Values estimated by a neural network for possibly hypothetical materials

Rb2AcGdS4 [Pnma] | ML-r2SCAN+rVV10 | ZPE: 27.0 meV/atom